Estimates for ideal, clean interfaces

compound	functional	interfacial work of separation [J/m²]
cubic cobalt chromite (111) on a loellingite iron diarsenide (010) substrate	ML-estimated r2SCAN+rVV10	1.16
tetragonal Y<sub>2</sub>BiO<sub>2</sub>(001) on a monoclinic CuAl(001) substrate	ML-estimated r2SCAN+rVV10	2.65